Output of a DFT surrogate for possibly hypothetical materials:

[ML-r2SCAN] Tc (Pm-3n, No. 223), dilute solid solution of zirconium: solution energy relative to the elemental solute = -0.12 eV
[ML-r2SCAN] Zn3(BS3)(PS4) (Cm, No. 8): average linear thermal expansion coefficient at 300 K = 10.8 10⁻⁶/K
[ML-RPBE] Zr3Ti9As4S2 (C2/m), (100) surface: E_ads of CO (RPBE) = -2.82 eV
[ML-r2SCAN+rVV10 with HSE06 band edges] CoAl(110)/YF3(111) (β-YF3 type): n-type SBH = 3.85 eV